# Predictions of a model fitted to DFT (not calculations)

## Zr4AgIn5 [P4/mmm]
ML-r2SCAN results
bulk modulus: 96 GPa

## Mg4Mn3Ir9Ru8 [I4/mmm]
ML-r2SCAN results
bulk modulus: 212 GPa

## AlSiAg2Mo2 [Cmc21]
ML-r2SCAN results
bulk modulus: 159 GPa

## YScTaVO8 [C2/c]
ML-r2SCAN+rVV10 results
bulk modulus: 153 GPa

## Bi4Co2O9 [P-3c1]
ML-r2SCAN+U results
bulk modulus: 117 GPa

## La3LuO6 [P3m1]
ML-r2SCAN results
bulk modulus: 124 GPa

## Fr3KPd2BiSb3 [Pmn21]
ML-r2SCAN+rVV10 results
bulk modulus: 18 GPa

## MnZr2O6 [P42/mnm]
ML-r2SCAN+U results
bulk modulus: 220 GPa

## SiSnSb2O7 [Fdd2]
ML-r2SCAN results
bulk modulus: 71 GPa

## LiBiF4 [P21/c]
ML-r2SCAN+U results
bulk modulus: 57 GPa

## La2Pd12Sb7 [P-3]
ML-r2SCAN results
bulk modulus: 119 GPa

## Ca9FeSi2NiP4 [P4mm]
ML-r2SCAN results
bulk modulus: 50 GPa